Si (001) with an IrO2 overlayer, with segregated Te was studied in ML-r2SCAN meta-GGA, where its interface energy per unit area equals -3.90 J/m^2. Within ML-r2SCAN meta-GGA, 6H-SiC (000-1) with a NbCr2 overlayer is found to have an interface energy per unit area of 1.84 J/m^2. Within ML-r2SCAN meta-GGA, AlSb (001) with an YCu5 overlayer is found to have an interface energy per unit area of 0.32 J/m^2. InAs (001) with a Ta2Co overlayer was studied in ML-r2SCAN meta-GGA, where its interface energy per unit area equals 0.65 J/m^2. AlSb (110) with a LaIr5 overlayer was studied in ML-r2SCAN meta-GGA, where its interface energy per unit area equals -0.65 J/m^2. Si (111) with an ErSb overlayer was studied in ML-r2SCAN meta-GGA, where its interface energy per unit area equals 0.72 J/m^2. Within ML-r2SCAN meta-GGA, CdS (000-1) with a Ni3B overlayer is found to have an interface energy per unit area of 1.21 J/m^2. Within ML-r2SCAN meta-GGA, Ge (111) with an Au2Bi overlayer is found to have an interface energy per unit area of 0.31 J/m^2. InGaAs2 (001) with a TiIr overlayer was studied in ML-r2SCAN meta-GGA, where its interface energy per unit area equals 0.73 J/m^2. Within ML-r2SCAN meta-GGA, Pd2As on InAlP2(001) is found to have an interface energy per unit area of 0.43 J/m^2. Within ML-r2SCAN meta-GGA, AlN (0001) with a Cu2As overlayer is found to have an interface energy per unit area of 1.72 J/m^2. PdSi on c-BN(110) was studied in ML-r2SCAN meta-GGA, where its interface energy per unit area equals 3.60 J/m^2. InAlAs2 (001) with a Zr2Rh overlayer was studied in ML-r2SCAN meta-GGA, where its interface energy per unit area equals -0.26 J/m^2. AlN (10-10) with a RhPb2 overlayer was studied in ML-r2SCAN meta-GGA, where its interface energy per unit area equals 2.20 J/m^2. Within ML-r2SCAN meta-GGA, Ge (110) with an IrSi overlayer is found to have an interface energy per unit area of 1.10 J/m^2. Within ML-r2SCAN meta-GGA, CdSe (0001) with a WRh3 overlayer is found to have an interface energy per unit area of 1.15 J/m^2.